# Neural-network predictions

crystal	space group	method	below-gap reflectance
tetragonal MgAg2SiSe4	I-42m, #121	ML-r2SCAN meta-GGA	0.183
rhombohedral MgCl2	R-3m, #166	ML-HSE06 hybrid DFT	0.0604
tetragonal Pa2BaRb2S7	I4/mmm, #139	ML-HSE06 hybrid DFT	0.145
Ba4Sr2Zn6Cl3F21	P1	ML-HSE06 hybrid DFT	0.0492
trigonal Nb2LiK3O6F2	P-3m1, #164	ML-HSE06 hybrid DFT	0.080
monoclinic ZrGd2O5	P21/c, #14	ML-r²SCAN and HSE06	0.119
ZnTcO3	Pnma	ML-HSE06 hybrid DFT	0.186
CsHCr2O7	P-1	ML-HSE06 hybrid DFT	0.0645
Mg3ZnIn8Au8F56	P-1	ML-r²SCAN and HSE06	0.0455
Ca2ZnF6	Pc	ML-HSE06 hybrid DFT	0.0329
Y2(PO4)I	Pna21	ML-r²SCAN+U and HSE06	0.106
monoclinic Ca4Si2Os6S15O8	C2/m, #12	ML-HSE06 hybrid DFT	0.202